Surrogate-model predictions (not first-principles results).

We ran ML-r²SCAN with HSE06's shift on amorphous tin-arsenic-tellurium (38 at.% Sn, 38 at.% As and 24 at.% Te) (remark: a learned potential made the glass; this method failed a lab check) and found that its estimated Tauc optical gap is 0.27 eV.

We ran ML-r²SCAN+rVV10 on HfCu3 [Pmmn] and found that its bulk modulus B is 158 GPa.

We ran ML-r²SCAN on a learned potential's paths on arsenic vacancy diffusion in monoclinic CaAs₂Se₄ [C2/c] (ion charge: 2, path: the easiest) and found that its diffusion barrier is 0.74 eV.

When orthorhombic Zn₂Y₃H₁₃ [I2₁2₁2₁] is calculated with ML-r²SCAN, the bulk modulus B is 71 GPa.

When orthorhombic NiMgCaH₆ [Immm] (T = 300 K) is calculated with ML-r²SCAN+U, the lattice thermal conductivity without isotope scattering is 7.6 W/(m·K).

We ran ML-r²SCAN+rVV10 with HSE06 band edges on a film of Ni(111) on LaAlO₃(101̄0) and found that its Schottky barrier to the conduction band is 2.02 eV.

When In0.0625Al0.875Ga0.0625Sb/Zn0.8125Mg0.1875Te on InAs0.9375Sb0.0625(110) is calculated with ML-HSE06+SOC (remark: this method failed a lab check), the barrier height for electrons going from In₀.₀₆₂₅Al₀.₈₇₅Ga₀.₀₆₂₅Sb to Zn₀.₈₁₂₅Mg₀.₁₈₇₅Te is 0.10 eV.

We ran an ML model of the study of adsorption in HSE06+D4 (starting from r²SCAN's structures) on a (010) slab of monoclinic ZnSiNP [Cc] and found that its E_ads(S) from HSE06+D4 is -0.61 eV.

When amorphous aluminum-carbon-hydrogen (19 at.% Al, 51 at.% C and 30 at.% H, 2.262 g/cm3) is calculated with ML-r²SCAN (remark: a learned potential made the glass), the total dielectric constant (electronic + ionic) is 10.0.

We ran ML-r²SCAN on MnPd5S [P4/mmm] and found that its estimated band gap is 0.00 eV.

We ran ML-r²SCAN+rVV10 on a (021) slab of orthorhombic ruthenium monosilicide (RuSi) [Cmcm] and found that its WF is 5.03 eV.

We ran ML-HSE06+SOC on the GaSb/Hg₀.₁₈₇₅Mg₀.₈₁₂₅S₀.₀₆₂₅Se₀.₉₃₇₅ heterojunction, coherently strained to (110)-oriented GaSb (remark: this method failed a lab check) and found that its barrier height for electrons going from GaSb to Hg₀.₁₈₇₅Mg₀.₈₁₂₅S₀.₀₆₂₅Se₀.₉₃₇₅ is -0.32 eV.

We ran ML-r²SCAN+rVV10 on tetragonal SnBeAg₂Se₄ [I4̄] and found that its estimated band gap is 0.86 eV.

We ran ML-r²SCAN+rVV10 with HSE06 band edges on the TiO₂(110) [P4₂/mnm]/tetragonal CuGaS₂(110) heterointerface and found that its barrier height for holes going from TiO₂ to CuGaS₂ is -2.28 eV.

When CaAl16InRh4 [Cmmm] is calculated with ML-r²SCAN, the plasma energy ħω_p is 3.43 eV.

We ran ML-r²SCAN on La2CeYAl5 [I4/mmm] and found that its enthalpy of formation is -0.45 eV per atom.